V2C on Cd2SeTe(110) was studied in ML-r2SCAN with HSE06 band edges (remark: this method failed a lab check), where its n-type Schottky barrier height equals -0.33 eV. a-Si22.1La7.5Al6O64.4 was studied in an ML model of a learned potential, where its density ρ equals 3.22 g/cm^3. Within ML-r2SCAN+rVV10, monoclinic Cd4SbPI2 (Pc, No. 7) is found to have a modulus of elasticity in shear of 9.6 GPa. a-Ti14.5Zn13.7Ba8.1Mg6.4O57.3 was studied in ML-r2SCAN with HSE06's shift (remark: a learned potential made the glass; this method failed a lab check), where its predicted E_Tauc equals 4.42 eV. triclinic KTiON (P1, No. 1) was studied in ML-HSE06 hybrid DFT, where its high-frequency dielectric constant ε_∞ equals 4.03. Within ML-r2SCAN with HSE06 band edges, Ir on Si's site in Sr6Si3P3N5 (P1) (remark: further charges may be stable) is found to have an acceptor level (0/-) above E_v of 1.39 eV. Within ML-r2SCAN+rVV10, monoclinic C3K7N3O3Se (P2_1/c, No. 14) is found to have a conduction-band effective mass of 1.25 m₀. Within ML-r2SCAN meta-GGA, amorphous SiO2/HfO2 with an oxide layer of 75% Te and 25% Al (remark: a learned potential made the glass; this method failed a lab check; the HfO2 is largely crystalline) is found to have a V_th shift of -0.661 V.